- Ca8PtAu2 (C2/m), (10-1) surface: ML-DFT (r2SCAN) surface energy 0.5 J m-2
- monoclinic Ba$_{2}$GeP$_{2}$ (P2$_{1}$/c): ML-QSGW predicted band gap E$_{g}$ 1.4 eV
- orthorhombic InNbB$_{2}$O$_{6}$ (Pmn2$_{1}$): ML-DFT (r2SCAN) r2SCAN high-frequency relative permittivity 3.9
- orthorhombic AgPdAuO$_{4}$ (Pmc2$_{1}$), Ag_Pd + Pd_Ag antisite pair, charge: 0: ML-DFT (r2SCAN) energy required to interchange two atoms on nearby lattice sites 1.4 eV
- hexagonal TiCrN$_{2}$(10$\bar{1}$0) slab (P6$_{3}$/mmc): ML-RPBE N adsorption energy (RPBE) 0.2 eV
- amorphous SiHfO4 on Si: ML-r2SCAN with hybrid band edges (remark: a learned potential made the glass; this method failed a lab check) CBO (SiHfO$_{4}$ relative to Si) 2.0 eV
- amorphous Si84Al16 oxide: ML-DFT (r2SCAN) (remark: a learned potential made the glass) predicted electronic gap counting tail states 5.1 eV
- orthorhombic Ir$_{2}$MnSn$_{2}$ (Pmmn): ML-DFT (PBEsol) E$_{f}$ -0.1 eV per atom
- AlAs(001) contacted by HfGe: ML-r2SCAN with HSE06 band edges (remark: this method failed a lab check) electron injection barrier 0.7 eV
- rhombohedral SrY$_{3}$Ga$_{8}$ (R3m): ML-DFT (r2SCAN) Drude plasma frequency 4.0 eV
- tetragonal MgCdTe$_{2}$ (P$\bar{4}$m2): ML-HSEsol (remark: without LO-TO splitting) highest-frequency Γ mode without LO–TO splitting 262 cm-1
- tetragonal NOClF$_{4}$(111) slab (I4cm): ML-r2SCAN+rVV10 E$_{vac}$ − E$_{VBM}$ 8.3 eV
- orthorhombic Sr$_{7}$Ga(011) slab (Pnma): ML-RPBE N adsorption energy (RPBE) -1.1 eV
- tetragonal Pd$_{5}$Si$_{7}$ (I4mm): ML-DFT (r2SCAN) resistivity ρ at 300 K 29 μΩ·cm
- trigonal TbZnReO$_{6}$ (P312): ML-DFT (r2SCAN) hole eff. mass 3.1 mₑ
- trigonal BaOs$_{2}$O$_{6}$ (P$\bar{3}$1m): ML-DFT (r2SCAN) hole eff. mass 2.2 mₑ